## TmCuTe2 [R-3m]
ML-r2SCAN+rVV10 results
hole effective mass mp*: 0.4 m_e

## LiMgAlAg2 [Cmcm]
ML-r²SCAN results
modulus of elasticity in shear: 29 GPa

## ZnMoN2 [P63/mmc]
ML-r²SCAN results
εs: 31

## Sr8V6O19 [C2]
ML-r2SCAN+U results
effective mass of electrons: 4 m_e

## melt-quenched amorphous Sc18.2Al14.3Si6.2O61.2
ML-r²SCAN results
remark: a learned potential made the glass
static dielectric constant: 12

## Bi2S3 [C2/m], S migration by the vacancy mechanism, charge: -2, path: the easiest
ML-HSE06 on a learned potential's paths results
migration barrier Em: 0.9 eV

## RbLaHgS3 [Cmcm]
ML-r2SCAN+rVV10 results
effective mass of electrons: 0.4 m_e

## Sc4Nb2B9Pd6 [P21]
ML-r²SCAN results
modulus of elasticity in shear: 102 GPa